# Output of a DFT surrogate (not simulated directly)

Crystal; Symmetry; System; Theory; Remark; Result
monoclinic trilithium tantalate; C2/c, no. 15; Mg at the Li position, under the most favorable growth conditions for the defect; ML-r2SCAN with HSE06 band edges; further charges may be stable; defect formation energy at mid-gap -1.11 eV
trigonal Ca3Ti3ZnSiO12; P321, no. 150; 300 K; ML-r2SCAN; -; isotopically pure κph 1.77 W m-1 K-1
rhombohedral Na2SrHf2N4; R-3m, no. 166; -; ML-r2SCAN; -; shear modulus μ 55 GPa
rhombohedral ZnInAsTe; R3m, no. 160; Cu at the In position, under the most favorable growth conditions for the defect; ML-r2SCAN+rVV10 with HSE06 band edges; further charges may be stable; defect formation energy at mid-gap 1.07 eV